Q: What does ML-HSE06 with spin–orbit coupling give for InGaP (In fraction 0.375)/AlAsSb (Sb fraction 0.125), strained to GaSb (001) (remark: this method failed a lab check)?
A: The electron barrier from the first layer into the second is 0.3 eV.

Task: estimate the ML-HSE06 with spin–orbit coupling result for CdS0.5625Te0.4375/Hg0.125Mg0.875Se0.375Te0.625 on In0.5Al0.5Sb(110) (remark: this method failed a lab check).
Answer: electron barrier from the first layer into the second 0.8 eV

Q: What does ML-HSE06 with spin–orbit coupling give for Al<sub>0.3125</sub>Ga<sub>0.6875</sub>As<sub>0.625</sub>Sb<sub>0.375</sub>/GaAs, strained to GaSb (001) (remark: this method failed a lab check)?
A: The electron barrier from the first layer into the second is -0.4 eV.

Q: What does ML-HSE06 with spin–orbit coupling give for ZnS<sub>0.375</sub>Se<sub>0.3125</sub>Te<sub>0.3125</sub>/InGaAs (In fraction 0.4375), strained to GaP (001) (remark: this method failed a lab check)?
A: The electron barrier from the first layer into the second is -0.5 eV.

Q: What does ML-HSE06 with spin–orbit coupling give for ZnCdSe (Zn fraction 0.8125)/AlAs<sub>0.3125</sub>P<sub>0.625</sub>Sb<sub>0.0625</sub>, strained to InP (001) (remark: this method failed a lab check)?
A: The electron barrier from the first layer into the second is 0.0 eV.

Task: estimate the ML-HSE06 with spin–orbit coupling result for GaSb/Al<sub>0.875</sub>Ga<sub>0.125</sub>As<sub>0.75</sub>Sb<sub>0.25</sub>, strained to InP (001) (remark: this method failed a lab check).
Answer: electron barrier from the first layer into the second -0.2 eV

Task: estimate the ML-HSE06 with spin–orbit coupling result for AlGaSb (Al fraction 0.1875)/MgSeTe (Te fraction 0.75), strained to GaSb (001) (remark: this method failed a lab check).
Answer: electron barrier from the first layer into the second 0.5 eV

Q: What does ML-HSE06 with spin–orbit coupling give for Al<sub>0.3125</sub>Ga<sub>0.6875</sub>As<sub>0.125</sub>Sb<sub>0.875</sub>/In<sub>0.5625</sub>Al<sub>0.4375</sub>As<sub>0.3125</sub>Sb<sub>0.6875</sub>, strained to GaSb (001) (remark: this method failed a lab check)?
A: The electron barrier from the first layer into the second is -0.1 eV.

Q: What does ML-HSE06 with spin–orbit coupling give for InGaAs (In fraction 0.5)/Zn<sub>0.375</sub>Cd<sub>0.25</sub>Mg<sub>0.375</sub>Se, strained to InP (001) (remark: this method failed a lab check)?
A: The electron barrier from the first layer into the second is 0.6 eV.

Task: estimate the ML-HSE06 with spin–orbit coupling result for ZnCdSe (Zn fraction 0.3125)/InAs, strained to InP (001) (remark: this method failed a lab check).
Answer: electron barrier from the first layer into the second -0.3 eV

Q: What does ML-HSE06 with spin–orbit coupling give for In<sub>0.25</sub>Ga<sub>0.75</sub>As<sub>0.25</sub>Sb<sub>0.75</sub>/Ge, strained to In<sub>0.3125</sub>Al<sub>0.6875</sub>As (001) (remark: this method failed a lab check)?
A: The electron barrier from the first layer into the second is -0.2 eV.

Q: What does ML-HSE06 with spin–orbit coupling give for Ge/GaAsP (P fraction 0.6875), strained to GaAs (001) (remark: this method failed a lab check)?
A: The electron barrier from the first layer into the second is 0.1 eV.

Task: estimate the ML-HSE06 with spin–orbit coupling result for InAs0.875P0.125/In0.375Al0.375Ga0.25As0.5Sb0.5 on GaAs0.0625Sb0.9375(001) (remark: this method failed a lab check).
Answer: electron barrier from the first layer into the second 0.7 eV

Task: estimate the ML-HSE06 with spin–orbit coupling result for SiGe (Ge fraction 0.875)/Ga, strained to Si<sub>0.25</sub>Ge<sub>0.75</sub> (001) (remark: this method failed a lab check).
Answer: electron barrier from the first layer into the second -0.1 eV

Task: estimate the ML-HSE06 with spin–orbit coupling result for CdSe/In<sub>0.1875</sub>Al<sub>0.0625</sub>Ga<sub>0.75</sub>As<sub>0.5</sub>Sb<sub>0.5</sub>, strained to InP (001) (remark: this method failed a lab check).
Answer: electron barrier from the first layer into the second 0.5 eV

Task: estimate the ML-HSE06 with spin–orbit coupling result for Al0.5Ga0.5As0.3125P0.6875/Al0.125Ga0.875As0.1875Sb0.8125 on Al0.875Ga0.125Sb(001) (remark: this method failed a lab check).
Answer: electron barrier from the first layer into the second 0.3 eV

Q: What does ML-HSE06 with spin–orbit coupling give for In<sub>0.1875</sub>Ga<sub>0.8125</sub>As<sub>0.5625</sub>P<sub>0.4375</sub>/AlGaAs (Al fraction 0.1875), strained to Ge<sub>0.9</sub>Sn<sub>0.1</sub> (001) (remark: this method failed a lab check)?
A: The electron barrier from the first layer into the second is 0.1 eV.

Q: What does ML-HSE06 with spin–orbit coupling give for InAlAs (In fraction 0.75)/AlAsSb (Sb fraction 0.875), strained to AlSb (001) (remark: this method failed a lab check)?
A: The electron barrier from the first layer into the second is 1.1 eV.

Q: What does ML-HSE06 with spin–orbit coupling give for InAs0.375P0.625/In0.625Ga0.375As0.5Sb0.5 on GaSb(001) (remark: this method failed a lab check)?
A: The electron barrier from the first layer into the second is 0.0 eV.

Q: What does ML-HSE06 with spin–orbit coupling give for In<sub>0.3125</sub>Ga<sub>0.6875</sub>As<sub>0.75</sub>Sb<sub>0.25</sub>/Al<sub>0.25</sub>Ga<sub>0.75</sub>As<sub>0.875</sub>P<sub>0.125</sub>, strained to InP (001) (remark: this method failed a lab check)?
A: The electron barrier from the first layer into the second is 0.4 eV.

Task: estimate the ML-HSE06 with spin–orbit coupling result for InGaAs (In fraction 0.1875)/InAlP (In fraction 0.5625), strained to Al<sub>0.875</sub>Ga<sub>0.125</sub>As (001) (remark: this method failed a lab check).
Answer: electron barrier from the first layer into the second 0.4 eV

Q: What does ML-HSE06 with spin–orbit coupling give for CdSSe (Se fraction 0.625)/InAlP (In fraction 0.875), strained to GaP<sub>0.0625</sub>Sb<sub>0.9375</sub> (001) (remark: this method failed a lab check)?
A: The electron barrier from the first layer into the second is 0.3 eV.

Q: What does ML-HSE06 with spin–orbit coupling give for In<sub>0.1875</sub>Al<sub>0.6875</sub>Ga<sub>0.125</sub>As<sub>0.75</sub>Sb<sub>0.25</sub>/In<sub>0.4375</sub>Ga<sub>0.5625</sub>As<sub>0.8125</sub>Sb<sub>0.1875</sub>, strained to InP (001) (remark: this method failed a lab check)?
A: The electron barrier from the first layer into the second is -0.8 eV.

Q: What does ML-HSE06 with spin–orbit coupling give for CdTe/MgSTe (Te fraction 0.6875), strained to CdTe (001) (remark: this method failed a lab check)?
A: The electron barrier from the first layer into the second is 0.7 eV.